Task: estimate the ML-r²SCAN result for Ga4AuCo3Ca2 in No. 115.
Answer: shear modulus μ 34.9 GPa

Q: What does ML-r2SCAN+rVV10 give for Cd2Cs2Te2S in No. 12?
A: The shear modulus μ is 9.9 GPa.

Q: What does ML-r²SCAN give for Rh4NiSr2As3 in No. 115?
A: The shear modulus μ is 46.9 GPa.

Task: estimate the ML-r²SCAN result for Cd2TeS in No. 160.
Answer: shear modulus μ 14.8 GPa

Task: estimate the ML-r²SCAN result for Zr12SbAs2S3N6 in No. 157.
Answer: shear modulus μ 93 GPa

Q: What does ML-r2SCAN+rVV10 give for ZrZnBi2O6 in No. 146?
A: The shear modulus μ is 28.4 GPa.

Task: estimate the ML-r²SCAN result for ScSnPRh4 in No. 99.
Answer: shear modulus μ 74 GPa

Q: What does ML-r2SCAN+rVV10 give for Rh4GePtAs2 in No. 6?
A: The shear modulus μ is 64 GPa.